# Properties predicted by machine learning for real and hypothetical materials

[ML-r²SCAN] LuAg2Ir(010) surface in Cmcm, #63: electron work function = 4.0 eV
[ML-r²SCAN] Mn5CuIrPdAu4(0001) surface in R3m, #160: electron work function = 4.6 eV